At the ML-r²SCAN level, the Ag-Au-Pr compound AgAu4Pr3 (P4/mmm) shows a C44 of 19.9 GPa.
At the ML-r2SCAN+U+rVV10 level, Mn2WCl2OF5 (Immm) shows a C44 of 9.6 GPa.